Estimates for ideal, clean interfaces

[ML-estimated r2SCAN+rVV10] P6/mmm YCu5(0001) on Fm-3m Au(111): ideal work of separation (W_sep) = 3.3 J/m2
[ML-estimated r2SCAN+rVV10] Cu2ZnSnS4(001) deposited on ZnO(11-20): ideal work of separation (W_sep) = 1.3 J/m2
[ML-estimated r2SCAN+rVV10] I4/mmm MoSi2(110) on Fm-3m PtSn2(111): ideal work of separation (W_sep) = 1.9 J/m2
[ML-estimated r2SCAN+rVV10] TaP(101) deposited on CdCN2(11-20) (remark: this method failed a lab check: work of separation): ideal work of separation (W_sep) = 1.3 J/m2